{"compound": "SnAgBaLiSe4", "space_group": "I-4", "method": "ML-r2SCAN+rVV10", "bulk modulus K [GPa]": 38}
{"compound": "half-Heusler GaPtTa", "method": "ML-r²SCAN", "bulk modulus K [GPa]": 194}
{"compound": "NZn3Ga", "space_group": "P2_13", "method": "ML-r²SCAN", "bulk modulus K [GPa]": 107}
{"compound": "Gd2MnTe4", "space_group": "P2_1", "method": "ML-r²SCAN", "bulk modulus K [GPa]": 41}